ML-r2SCAN+rVV10 gives rhombohedral Nb₂FeCoSnSb (space group #160) a P-wave velocity VP of 5.84 km s⁻¹. ML-r2SCAN predicts that VSnNi2 (space group P4/mmm) has an absorption cross section per unit volume of a small sphere in water from 400 to 700 nm of 12.1 μm²/μm³.